The following values are all machine-learning estimates of the named functional's results, rather than calculations or measurements. Some random noise has been added.

In this work, the association energy (energy released on pairing, with all species neutral) for the nearest-neighbour pair of interstitial S and Nb occupying one Ge site in SiGe at the estimated HSE06 level is 2.4 eV.
The entry for Ca on the Si sublattice and a single Ni interstitial side by side in Si (remark: all defects neutral) records the estimated HSE06 defect-defect binding energy as about 1.66 eV.
If estimated HSE06 is used for Co at an interstitial site attached to a vacancy decorated with two C on adjacent substitutional sites in Si (remark: all defects neutral), the resulting stepwise interstitial binding energy is 3.3 eV.
The estimated HSE06 interstitial trapping energy (energy before capture minus energy after, neutral charge states throughout) for the defect in silicon made by adding Zr at an interstitial site to the dopant-decorated vacancy BV is 4.2 eV.
For a complex of As substituting for Ge and Cr at an interstitial site at nearest-neighbour separation in Ge (Fd-3m), we find the estimated HSE06 neutral binding energy (referenced to the two isolated neutral defects, positive if pairing is favoured) to be about 0.4 eV.
For Fe substituting for Si and Hf at a site normally held by Si side by side in SiGe, ordered as zinc blende (the real alloy is random), the estimated HSE06 binding energy (drop in energy from two distant neutral defects to one neutral pair) is about 0.6 eV.
Modelling the F_i defect held at the dopant-decorated vacancy ZnV in Si (Fd-3m) (remark: all defects neutral) with estimated HSE06, one finds that the interstitial trapping energy is 2.7 eV.
For silicon containing one Ta atom in an interstitial position attached to a vacancy decorated with four In on adjacent substitutional sites, estimated HSE06 gives the neutral-interstitial binding energy as 1.1 eV.
When an extra Cu atom between lattice sites held at a vacancy decorated with one S on adjacent substitutional sites in silicon is treated with estimated HSE06, the interstitial trapping energy (energy before capture minus energy after, neutral charge states throughout) is 3.3 eV.
Estimated association energy (energy released on pairing, with all species neutral) for a pair of adjacent defects in SiGe, ordered as zinc blende (the real alloy is random) comprising interstitial C and a single Al atom replacing Ge (estimated HSE06): about 1.5 eV.
The cumulative binding energy obtained with estimated HSE06 for a cluster of two Sn and one Te substituted next to a vacancy in Ge (remark: all defects neutral) is about 3.67 eV.
The estimated HSE06 number for the trapping energy (energy released when the neutral cluster binds one more neutral interstitial) of Ge (Fd-3m) containing the Hf_i defect attached to a vacant site bordered by four As in substitutional positions is 1.9 eV.
For reference, the estimated HSE06 pairing energy (isolated neutral defects minus neutral pair, positive if bound) for the nearest-neighbour pair of substitutional Zr on the Ge site and the Zr_i defect in SiGe, ordered as zinc blende (the real alloy is random) is 1.5 eV.
Checked the estimated HSE06 neutral-state binding energy for the nearest-neighbour configuration of substitutional Au on the Ge site and substitutional Pd on the Ge site in SiGe (F-43m) and got 0.2 eV.
